Calculated results with some random noise added

hafnon, HfSiO4, Al substituting for Si with substitutional N on the O site as its nearest neighbour
functional: approximate HSE06
remark: Al_Si–N_O(+4) has rearranged away from the named sites
transition level above valence band (+4/+3): 1.19 eV

sinoite (Si2N2O), N_O-V_O pair
functional: approximate HSE06
transition level above valence band (+2/+1): 1.22 eV